Within ML-r2SCAN, the La3BN (100) surface (#62) is found to have a work function Φ of 2.5 eV.
Within ML-r2SCAN, the Nb2Si2Ga3 (112) surface (#63) is found to have a work function Φ of 4.3 eV.